{"formula": "Ba3(BO3)As", "sg": "P63/mmc, No. 194", "case": "O vacancy", "xc": "ML-r2SCAN with HSE06 band edges", "remark": "further charges may be stable", "transition level above valence band (+1/0) [eV]": 0.81}
{"formula": "ZrF4", "sg": "Fdd2, No. 43", "case": "F self-interstitial", "xc": "ML-r2SCAN with HSE06 band edges", "remark": "further charges may be stable", "transition level above valence band (+1/0) [eV]": 1.41}
{"formula": "AgZn2AlS4", "sg": "I-42m", "case": "Sr on Ag's site", "xc": "ML-r2SCAN with HSE06 band edges", "remark": "further charges may be stable", "transition level above valence band (+1/0) [eV]": 3.09}
{"formula": "double perovskite Cs2NaErCl6", "case": "Zr dopant on an Er site", "xc": "ML-HSE", "remark": "further charges may be stable; 4f levels left out", "transition level above valence band (+1/0) [eV]": 4.13}
{"formula": "ScInS3", "sg": "Cmc21, No. 36", "case": "Zr dopant on a Sc site", "xc": "ML-r2SCAN+rVV10 with HSE06 band edges", "remark": "further charges may be stable", "transition level above valence band (+1/0) [eV]": 1.98}
{"formula": "AlN", "sg": "P63mc, No. 186", "case": "Si dopant on an Al site", "xc": "ML-r2SCAN with HSE06 band edges", "remark": "further charges may be stable", "transition level above valence band (+1/0) [eV]": 5.37}
{"formula": "TiCu6SnO10", "sg": "P1, No. 1", "case": "interstitial H atom", "xc": "ML-r2SCAN with HSE06 band edges", "remark": "further charges may be stable", "transition level above valence band (+1/0) [eV]": 2.20}
{"formula": "AgCdInSe3", "sg": "Cm", "case": "interstitial H", "xc": "ML-r2SCAN+rVV10 with HSE06 band edges", "remark": "further charges may be stable", "transition level above valence band (+1/0) [eV]": 0.72}